Machine-learning estimates, not calculations

[surrogate r2SCAN+rVV10] Ti2InN(10-10) [P63/mmc] grown on AgGaTe2(101) [I-42d] (remark: this method failed a lab check: work of separation): separation work = 0.96 J m⁻²
[surrogate r2SCAN+rVV10] CuInSe2(110) [I-42d] grown on Sr2Nb2O7(010) [Cmc21]: separation work = 0.67 J m⁻²
[surrogate r2SCAN+rVV10] Cu3Au(111)/Nb2O5(110) (B-type pentoxide type) stack (remark: this method failed a lab check: a work of adhesion's change between two substrates): ideal work of separation (W_sep) = 0.93 J m⁻²
[surrogate r2SCAN+rVV10] C(0001) [P63/mmc] grown on Cu2ZnGeS4(110) [I-42m] (remark: this method failed a lab check: work of separation): separation work = 0.24 J m⁻²